Al12PdSc4 (Im-3m) was studied in ML-r2SCAN meta-GGA, where its estimated band gap equals 0.0 eV.

Within ML-r2SCAN+rVV10 with HSE06 band edges, P43212 Y2Ge2O7(100) on I41/amd YVO4(100) is found to have a valence offset (film less substrate) of -0.4 eV.

A dilute Sc solute in Ni (Im-3m) was studied in ML-r2SCAN meta-GGA, where its heat of solution from its element equals -0.9 eV.

Within ML-r2SCAN with HSE06 band edges, the Si(110)/Ru2P interface, with P segregation (remark: this method failed a lab check) is found to have an electron barrier of 0.4 eV.